A fitted model's guesses for possibly hypothetical materials:

RuAl (110)/ML PtTe2 contact by ML-r2SCAN+rVV10 with HSE06 band edges (remark: this method failed a lab check) -> E_c − E_F at the interface 1.0 eV
VSe2/ML MoSe2 contact by ML-r2SCAN+rVV10 with HSE06 band edges (remark: this method failed a lab check) -> E_c − E_F at the interface 1.3 eV
TaSe2/ML SnO contact by ML-r2SCAN+rVV10 with HSE06 band edges (remark: this method failed a lab check) -> E_c − E_F at the interface 3.1 eV
Ni (100)/ML SnSe contact by ML-r2SCAN+rVV10 with HSE06 band edges (remark: this method failed a lab check) -> E_c − E_F at the interface 0.5 eV
Zn (10-10)/ML PdSe2 contact by ML-r2SCAN+rVV10 with HSE06 band edges (remark: this method failed a lab check) -> E_c − E_F at the interface 0.8 eV
PdBi2/ML SnO contact by ML-r2SCAN+rVV10 with HSE06 band edges (remark: this method failed a lab check) -> E_c − E_F at the interface 1.5 eV
Ru (0001)/ML SnSe2 contact by ML-r2SCAN+rVV10 with HSE06 band edges (remark: this method failed a lab check) -> E_c − E_F at the interface 0.3 eV
TiN (110)/ML WS2 contact by ML-r2SCAN+rVV10 with HSE06 band edges (remark: this method failed a lab check) -> E_c − E_F at the interface 0.3 eV
monolayer α-In2Se3 (octahedral In down) on Mg(10-10) by ML-r2SCAN+rVV10 with HSE06 band edges (remark: this method failed a lab check) -> E_c − E_F at the interface -0.4 eV
TiS2/ML MoSSe (Se side down) contact by ML-r2SCAN+rVV10 with HSE06 band edges (remark: this method failed a lab check) -> E_c − E_F at the interface 1.8 eV
Hf (0001)/ML SnSe contact by ML-r2SCAN+rVV10 with HSE06 band edges (remark: this method failed a lab check) -> E_c − E_F at the interface 0.9 eV
ZrSiTe/ML Sb2Te3 contact by ML-r2SCAN+rVV10 with HSE06 band edges (remark: this method failed a lab check) -> E_c − E_F at the interface 0.4 eV
monolayer MoS2 on Sb(0001) by ML-r2SCAN+rVV10 with HSE06 band edges (remark: this method failed a lab check) -> E_c − E_F at the interface 0.2 eV
Al (110)/ML ZrSe3 contact by ML-r2SCAN+rVV10 with HSE06 band edges (remark: this method failed a lab check) -> E_c − E_F at the interface 0.3 eV
Zn (10-10)/ML WSSe (S side down) contact by ML-r2SCAN+rVV10 with HSE06 band edges (remark: this method failed a lab check) -> E_c − E_F at the interface 0.5 eV
ZrTe2/ML SnS contact by ML-r2SCAN+rVV10 with HSE06 band edges (remark: this method failed a lab check) -> E_c − E_F at the interface 1.8 eV
monolayer PdS2 on Cu(110) by ML-r2SCAN+rVV10 with HSE06 band edges (remark: this method failed a lab check) -> E_c − E_F at the interface 0.6 eV
Tl (0001)/ML ZrS3 contact by ML-r2SCAN+rVV10 with HSE06 band edges (remark: this method failed a lab check) -> E_c − E_F at the interface 0.0 eV
Sn (100)/ML GaSe contact by ML-r2SCAN+rVV10 with HSE06 band edges (remark: this method failed a lab check) -> E_c − E_F at the interface 0.9 eV
monolayer BiOCl on NbN(100) by ML-r2SCAN+rVV10 with HSE06 band edges (remark: this method failed a lab check) -> E_c − E_F at the interface -0.6 eV
Ir (111)/ML ZrSe2 contact by ML-r2SCAN+rVV10 with HSE06 band edges (remark: this method failed a lab check) -> E_c − E_F at the interface 0.5 eV
VN (100)/ML α-In2Se3 (octahedral In down) contact by ML-r2SCAN+rVV10 with HSE06 band edges (remark: this method failed a lab check) -> E_c − E_F at the interface -0.5 eV
Pd (100)/ML Bi2Se3 contact by ML-r2SCAN+rVV10 with HSE06 band edges (remark: this method failed a lab check) -> E_c − E_F at the interface -0.5 eV
TiS2/ML BiOI contact by ML-r2SCAN+rVV10 with HSE06 band edges (remark: this method failed a lab check) -> E_c − E_F at the interface 1.1 eV
Mo (100)/ML WSSe (Se side down) contact by ML-r2SCAN+rVV10 with HSE06 band edges (remark: this method failed a lab check) -> E_c − E_F at the interface 0.8 eV
VN (100)/ML PtSe2 contact by ML-r2SCAN+rVV10 with HSE06 band edges (remark: this method failed a lab check) -> E_c − E_F at the interface 0.5 eV
monolayer PdS2 on Sb(01-12) by ML-r2SCAN+rVV10 with HSE06 band edges (remark: this method failed a lab check) -> E_c − E_F at the interface 0.5 eV
PtTe/ML PtSe2 contact by ML-r2SCAN+rVV10 with HSE06 band edges (remark: this method failed a lab check) -> E_c − E_F at the interface 0.8 eV
monolayer SnSe on Os(0001) by ML-r2SCAN+rVV10 with HSE06 band edges (remark: this method failed a lab check) -> E_c − E_F at the interface 0.7 eV
Ti3C2Cl2/ML HfS2 contact by ML-r2SCAN+rVV10 with HSE06 band edges (remark: this method failed a lab check) -> E_c − E_F at the interface 0.2 eV
RuAl (110)/ML phosphorene contact by ML-r2SCAN+rVV10 with HSE06 band edges (remark: this method failed a lab check) -> E_c − E_F at the interface 0.4 eV
monolayer GeS on Pd(110) by ML-r2SCAN+rVV10 with HSE06 band edges (remark: this method failed a lab check) -> E_c − E_F at the interface 1.1 eV